A machine-learned model estimated all of the following values to approximate the stated functional; they are not calculations or measurements. Some random noise has been added.

In the ML-HSE06 description of a pair of adjacent defects in Ge (Fd-3m) comprising a single Au interstitial and a single P atom replacing Ge, the association energy (energy released on pairing, with all species neutral) is 0.40 eV.
Next is one La atom in place of a host Ge atom adjacent to interstitial Li in germanium (remark: all defects neutral), where ML-HSE06 puts the defect-pair binding energy at about 1.9 eV.
For substitutional Pd on the Ge site next to a single Ca atom replacing Ge in SiGe, ordered as zinc blende (the real alloy is random) (remark: all defects neutral), ML-HSE06 gives the pairwise binding energy as 1.0 eV.
Note on one Hf atom in an interstitial position next to an extra Cl atom between lattice sites in Ge (Fd-3m) (remark: all defects neutral): binding energy with ML-HSE06 is 0.7 eV.
Note that the ML-HSE06 total complex binding energy (summed formation energies of the neutral constituents minus that of the neutral cluster) for the dopant-decorated vacancy SnAl3V in Si (Fd-3m) is 4.5 eV.
Checked the ML-HSE06 total association energy (energy released when the vacancy and all dopants come together, all species neutral) for the C3BiV cluster in germanium and got 2.7 eV.
Property: defect-pair binding energy (all species neutral, positive for attraction); system: a substitutional C atom and substitutional Y side by side in silicon; ML-HSE06 value: about 1.4 eV.
Using ML-HSE06, we find that the interstitial detachment energy (cost of moving the added interstitial far from the cluster, all species neutral) for silicon containing the Hf interstitial attached to a single Ga2V defect is about 2.5 eV.
For a system consisting of La on the Si sublattice with the Br_Ge substitutional defect as its nearest neighbour in SiGe (F-43m) (remark: all defects neutral), the ML-HSE06 defect-defect binding energy is 3.7 eV.
With ML-HSE06, the pair binding energy (energy of the isolated neutral defects minus that of the neutral pair) for a vacancy on the Ge sublattice and Pd on the Si sublattice in adjacent positions in the SiGe, ordered as zinc blende (the real alloy is random) lattice is 2.2 eV.
In the ML-HSE06 description of Ge containing Mo at an interstitial site attached to a monovacancy with three B substituted in its first shell, the trap binding energy (last interstitial only, all species neutral, positive if trapped) is 4.5 eV.
ML-HSE06 | Zn at a site normally held by Ge paired with the F_Ge substitutional defect at nearest-neighbour distance in SiGe, ordered as zinc blende (the real alloy is random) | neutral-pair binding energy | about 0.9 eV
